Learned estimates of DFT results for possibly hypothetical materials:

Ba$_{3}$Al$_{3}$NbSi$_{2}$O$_{14}$ in P321, no. 150 by ML-r²SCAN+U and HSE06 -> static dielectric constant κ 11
ZnInLaO$_{4}$ in Imma, no. 74 by ML-r²SCAN -> static dielectric constant κ 17
LiPaTlBiO$_{6}$ in Pc, no. 7 by ML-r²SCAN -> static dielectric constant κ 37
Ag$_{2}$CdSiS$_{4}$ in Pna2$_{1}$, no. 33 by ML-r²SCAN -> static dielectric constant κ 9
RaTc$_{2}$O$_{8}$ in C2/m, no. 12 by ML-r²SCAN -> static dielectric constant κ 7
GaIrSe$_{3}$ in C2/m, no. 12 by ML-r²SCAN -> static dielectric constant κ 12
NaGaO2 in I41/amd by ML-r²SCAN -> static dielectric constant κ 14
Ba5LaMn3AsO13 in C2/m by ML-r²SCAN, with HSE06's ε∞ -> static dielectric constant κ 24
CuNi4O5 in Pnnm by ML-PBEsol+U -> static dielectric constant κ 14
NiGeO$_{3}$ in R$\bar{3}$, no. 148 by ML-r²SCAN+U, with HSE06's ε∞ -> static dielectric constant κ 10
Ru3W2O12 in P42/m by ML-r²SCANh -> static dielectric constant κ 19
Ba$_{3}$ScYS$_{6}$ in R$\bar{3}$c, no. 167 by ML-r²SCAN and r²SCAN+rVV10 -> static dielectric constant κ 14
Ba$_{4}$PtGe$_{2}$O$_{10}$ in Cmce, no. 64 by ML-r²SCAN -> static dielectric constant κ 16
Li$_{2}$ZnSnSeS$_{3}$ in P1, no. 1 by ML-r²SCAN -> static dielectric constant κ 8
HSmP$_{4}$O$_{12}$ in C2/c, no. 15 by ML-r²SCAN -> static dielectric constant κ 6.0
Cs$_{2}$Ca$_{2}$Mn$_{2}$V$_{2}$O$_{11}$ in P$\bar{1}$, no. 2 by ML-r²SCAN+U and HSE06 -> static dielectric constant κ 10
CaFCl in P4/nmm by ML-r²SCAN -> static dielectric constant κ 9
Sr$_{3}$As$_{3}$N$_{7}$ in P2/c, no. 13 by ML-r²SCAN -> static dielectric constant κ 16
Mg3Fe2O7 in Cmc21 by ML-r²SCAN+U and HSE06 -> static dielectric constant κ 23
RbLi7Co2O6 in I-4 by ML-r²SCAN and HSE06 -> static dielectric constant κ 10
C$_{15}$H$_{17}$NO$_{5}$S$_{2}$ in P2$_{1}$, no. 4 by ML-r²SCAN -> static dielectric constant κ 3.8
Cs$_{2}$TiF$_{6}$ in P$\bar{3}$m1, no. 164 by ML-r²SCAN+U and HSE06 -> static dielectric constant κ 7
CuNi(SeO$_{4}$)$_{2}$ in R$\bar{3}$, no. 148 by ML-r²SCAN+U and HSE06 -> static dielectric constant κ 9
SnOS in I4/mmm, no. 139 by ML-r²SCAN -> static dielectric constant κ 15
CuTa$_{2}$(P$_{2}$O$_{7}$)$_{3}$ in P2$_{1}$/c, no. 14 by ML-r²SCAN -> static dielectric constant κ 8
YHgSeO$_{6}$ in C2/c, no. 15 by ML-r²SCAN+U and HSE06 -> static dielectric constant κ 14
Cu$_{9}$Co$_{3}$B$_{8}$O$_{24}$ in P1, no. 1 by ML-r²SCAN+U and HSE06 -> static dielectric constant κ 8
Li$_{2}$WS$_{4}$ in C2/m, no. 12 by ML-r²SCAN and r²SCAN+rVV10 -> static dielectric constant κ 12
Ag$_{2}$ZnSiTe$_{2}$Se$_{2}$ in Fmm2, no. 42 by ML-r²SCAN -> static dielectric constant κ 11
La$_{3}$Y$_{5}$O$_{12}$ in P1, no. 1 by ML-r²SCANh -> static dielectric constant κ 14
Hf$_{7}$Re(P$_{2}$O$_{7}$)$_{8}$ in P1, no. 1 by ML-r²SCAN+U, with HSE06's ε∞ -> static dielectric constant κ 7
ordered In$_{0.5}$Sc$_{0.5}$N in I$\bar{4}$2d, no. 122 by ML-r²SCAN -> static dielectric constant κ 12